Estimated by a model fitted to DFT

surrogate r2SCAN+rVV10 run on film of hexagonal NbN(10-10) on hexagonal NiSb(10-11) finished: work of separation = 2.1 J/m²
surrogate r2SCAN+rVV10 run on film of tetragonal Ag2BaGeS4(001) on cubic SrZrO3(100) finished: work of separation = 0.7 J/m²
surrogate r2SCAN+rVV10 run on film of cubic HoHg(110) on TiO2(101) [I4_1/amd] (remark: this method failed a lab check: work of separation) finished: work of separation = 2.3 J/m²
surrogate r2SCAN+rVV10 run on film of cubic La(111) on cubic C(110) (remark: this method failed a lab check: work of separation) finished: work of separation = 3.9 J/m²
surrogate r2SCAN+rVV10 run on Be(0001) on HfSi(111) (FeB structure) (remark: this method has passed no lab check, and failed one on pairs that react) finished: work of separation = 2.7 J/m²
surrogate r2SCAN+rVV10 run on C2/m Pt3Si(110) on Pmmn CuTe(001) finished: work of separation = 1 J/m²
surrogate r2SCAN+rVV10 run on film of orthorhombic NiGe(101) on trigonal CaMg2Sb2(0001) (remark: this method failed a lab check: work of separation) finished: work of separation = 1.5 J/m²
surrogate r2SCAN+rVV10 run on Ta(110) on Si3N4(0001) (α-silicon nitride structure) (remark: this method failed its lab check) finished: work of separation = 3.2 J/m²
surrogate r2SCAN+rVV10 run on I41/amd YPO4(100) on P-3m1 CaZn2As2(0001) finished: work of separation = 0.6 J/m²
surrogate r2SCAN+rVV10 run on film of hexagonal Ti2AlN(0001) on cubic NbRh3(100) finished: work of separation = 5.7 J/m²
surrogate r2SCAN+rVV10 run on film of hexagonal K3Bi(0001) on orthorhombic LaAsTe(100) finished: work of separation = 1.1 J/m²
surrogate r2SCAN+rVV10 run on I-42d CuInS2(101) on Cmcm KCuO2(010) finished: work of separation = 0.2 J/m²
surrogate r2SCAN+rVV10 run on film of cubic Ir3Ge7(100) on rhombohedral Ca2AsI(10-14) (remark: this method failed a lab check: work of separation) finished: work of separation = 1.1 J/m²
surrogate r2SCAN+rVV10 run on Nb(110) on top of BN(110) (zinc blende type) (remark: this method failed its lab check) finished: work of separation = 2.7 J/m²
surrogate r2SCAN+rVV10 run on P63/mcm Y5Ge3(10-10) on Fm-3m HoTe(100) finished: work of separation = 1.5 J/m²
surrogate r2SCAN+rVV10 run on P63/mmc Nb2GaC(0001) on Pnma YFeO3(110) (remark: this method failed a lab check: work of separation) finished: work of separation = 3.2 J/m²